formula & symmetry & method & effective mass of holes in the c direction [m₀] \\
\hline
Na2PuF6 & Immm & ML-r²SCAN & 13.1 \\
GeBPO5 & Pmmn & ML-r²SCAN & 2.59 \\
O6 Sb1 Ti1 Y1 & P-31c & ML-r²SCAN & 3.5 \\
SiGeP2 & R-3 & ML-r²SCAN+rVV10 & 0.252 \\
Be1 Cs2 Mg1 P2 & Ibam & ML-r²SCAN+rVV10 & 0.96 \\
PrZr2Cl11 & Ibam & ML-r²SCAN & 5.4 \\
KPF6 & R-3m & ML-r²SCAN & 9.5 \\
sodium phosphorodithioate & Pbca & ML-r²SCAN & 7.6 \\